Machine-learning estimates for materials that may not exist

[ML-r2SCAN] amorphous B43Se33Te24 (remark: a learned potential made the glass): static dielectric constant ε0 = 10.2